# ML estimates (not simulated directly)

ML-r²SCAN run on amorphous Ta36La30Ge18Ni16 oxide (remark: a learned potential made the glass) finished: static dielectric constant = 18
ML-r²SCAN run on amorphous Si39Sb32Te29 (remark: a learned potential made the glass) finished: static dielectric constant = 21
ML-r²SCAN run on amorphous Ge39As20Se41 (remark: a learned potential made the glass) finished: static dielectric constant = 16
ML-r²SCAN run on amorphous (SiO2)0.584(Ta2O5)0.242(WO3)0.174 (remark: a learned potential made the glass) finished: static dielectric constant = 9
ML-r²SCAN run on amorphous (Nb2O5)0.277(HfO2)0.54(Al2O3)0.182 (remark: a learned potential made the glass) finished: static dielectric constant = 17
ML-r²SCAN run on amorphous (SiO2)0.8(MgO)0.147(P2O5)0.053 (remark: a learned potential made the glass) finished: static dielectric constant = 4.5
ML-r²SCAN run on amorphous Ge36As4Se8S52 (remark: a learned potential made the glass) finished: static dielectric constant = 9
ML-r²SCAN run on amorphous W27Si28N26H19 (density 2.616 g/cm³) (remark: a learned potential made the glass) finished: static dielectric constant = 13